Neither calculated nor measured, every value below is a machine-learned model's estimate of what the named method would find. Some random noise has been added.

The entry for the 1NN complex of the Si_O substitutional defect with As occupying one La site in LaAlO3 records the ML-predicted HSE06 neutral complex binding energy as 5.56 eV.
We report the ML-predicted HSE06 neutral complex binding energy for a pair of adjacent defects in monolayer MoTe2 comprising one Ru atom adsorbed on the sheet and the Au adatom as 1.3 eV.
Going by ML-predicted HSE06, the pair dissociation energy (energy needed to split the neutral pair into isolated neutral defects) for a complex of the Ti_Ca substitutional defect and the Sn-on-Ca substitution at nearest-neighbour separation in CaF2 (Fm-3m) should be about 1.07 eV.
Note that the ML-predicted HSE06 pair dissociation energy (energy needed to split the neutral pair into isolated neutral defects) for Zr at an interstitial site captured by the V_Zn defect in InGaZnO4 (P2/m) is about 8.60 eV.
The pair binding strength (energy by which the neutral pair lies below its separate neutral constituents) obtained with ML-predicted HSE06 for the Co_Zn substitutional defect directly beside Hf at a site normally held by Zn in zinc-blende ZnSe is 1.58 eV.
[ML-predicted HSE06] The defect-defect binding energy for the product of one vanadium atom adsorbed on the sheet falling into the W monovacancy in monolayer WS2 (remark: all defects neutral) is 7.8 eV.
The value we adopt for the ML-predicted HSE06 binding energy (energy released when two neutral defects form a neutral pair) of SrTiO3 with one Al atom in an interstitial position sitting right next to Ba at a site normally held by Sr is 0.2 eV.
For wurtzite BeO with a single P atom replacing O sitting right next to a vacancy on the Be sublattice, the pair binding energy (energy of the isolated neutral defects minus that of the neutral pair) expected from ML-predicted HSE06 is 7.6 eV.
Within the ML-predicted HSE06 approximation, the neutral complex binding energy for Te on the S sublattice and a single Zn vacancy on neighbouring sites in ZnS (F-43m) takes the value 1.1 eV.
Method: ML-predicted HSE06; property: pair binding energy; structure: the Fe interstitial next to Te occupying one O site in quartz-type GeO2 (remark: all defects neutral); value: about 0.1 eV.
With exchange and correlation described by ML-predicted HSE06, the defect-defect binding energy for As substituting for Mo and the Cu adatom in adjacent positions in the monolayer MoTe2 lattice (remark: all defects neutral) is 2.3 eV.
The ML-predicted HSE06 result for the pair binding energy (energy of the isolated neutral defects minus that of the neutral pair) of monoclinic HfO2 containing one F atom in place of a host O atom and N at a site normally held by O as nearest neighbours is 3.7 eV.
For reference, the ML-predicted HSE06 neutral binding energy (referenced to the two isolated neutral defects, positive if pairing is favoured) for an extra Sc atom between lattice sites directly beside an extra Ag atom between lattice sites in wurtzite AlN is 1.1 eV.
The value we adopt for the ML-predicted HSE06 neutral-state binding energy of the H-on-S substitution next to an extra Zr atom on the monolayer in monolayer MoS2 is 1.8 eV.
This section concerns the nearest-neighbour configuration of Ni at an interstitial site and an extra C atom between lattice sites in θ-Al2O3, whose defect-pair binding energy (all species neutral, positive for attraction) in ML-predicted HSE06 is about 4.0 eV.
For substitutional As on the O site and substitutional Si on the O site side by side in HfZrO4 (Pc) (remark: all defects neutral), ML-predicted HSE06 gives the defect-defect binding energy as 0.4 eV.
Evaluating the pair dissociation energy (energy needed to split the neutral pair into isolated neutral defects) for an extra Au atom between lattice sites immediately neighbouring one Ni atom in an interstitial position in bulk 2H-MoS2 with ML-predicted HSE06 gives 0.59 eV.
ML-predicted HSE06 pair binding energy for the W_B substitutional defect immediately neighbouring the N monovacancy in cubic BN (remark: all defects neutral): 3.79 eV.
